Output of a DFT surrogate (not calculations)

ML-DFT (r2SCAN) gives amorphous Y52Ir39Si9 oxide (remark: a learned potential made the glass) a formation energy of -2.80 eV per atom.